Estimated by a model fitted to DFT

The Li–Ta complex (Li$_\text{Hf}$–Ta$_\text{Hf}$) in ferroelectric orthorhombic hafnia was studied in estimated HSE06, where its binding energy E$_{b}$ for (Li$_\text{Hf}$-Ta$_\text{Hf}$)[2+] formed from Li$_\text{Hf}$[1+] + Ta$_\text{Hf}$[1+] (> 0 is attractive) equals 0.24 eV.